Surrogate-model predictions for materials that may not exist (not first-principles results):

At the ML-r2SCAN+rVV10 level, a-Ge19Te49Se32 (remark: a learned potential made the glass) shows a formation energy of -0.02 eV/atom.

At the ML-r2SCAN+rVV10 level, a-In5B28S67 (remark: a learned potential made the glass) shows a formation energy of -0.48 eV/atom.

At the ML-r2SCAN+rVV10 level, a-(ZrO2)0.64(SiO2)0.36 (remark: a learned potential made the glass) shows a formation energy of -3.38 eV/atom.

At the ML-r²SCAN level, Fe68Nb21Ta11 amorphous alloy (remark: a learned potential made the glass) shows a formation energy of 0.15 eV/atom.

According to ML-r2SCAN+rVV10, a-Si0.74Zr0.2Y0.06O0.924N0.697 (remark: a learned potential made the glass) has a formation energy of -2.25 eV/atom.

According to ML-r2SCAN+rVV10, a-(WO3)0.51(SiO2)0.49 (remark: a learned potential made the glass) has a formation energy of -2.51 eV/atom.

At the ML-r2SCAN+rVV10 level, a-In20Te54S26 (remark: a learned potential made the glass) shows a formation energy of -0.20 eV/atom.

At the ML-r2SCAN+rVV10 level, a-Si83C17 (at.%, 2.157 g/cm3) (remark: a learned potential made the glass) shows a formation energy of 0.35 eV/atom.

According to ML-r2SCAN+rVV10, a-Ca27Ga24Se49 (remark: a learned potential made the glass) has a formation energy of -1.13 eV/atom.

At the ML-r2SCAN+rVV10 level, amorphous As42Li18Te40 (remark: a learned potential made the glass) shows a formation energy of -0.09 eV/atom.

At the ML-r2SCAN+rVV10 level, a-(HfO2)0.39(PbO)0.35(SrO)0.26 (remark: a learned potential made the glass) shows a formation energy of -2.88 eV/atom.

According to ML-r2SCAN+rVV10, a-SiBCaON (21.6 at.% Si, 13.4 at.% B, 4.3 at.% Ca, 46.7 at.% O and 14 at.% N) (remark: a learned potential made the glass) has a formation energy of -2.40 eV/atom.